ML-r2SCAN+rVV10 predicts that Cmcm LaRh(111) on Pnma Ca2Ge(100) (remark: this method failed a lab check) has an interface separation energy of 1.40 J m-2.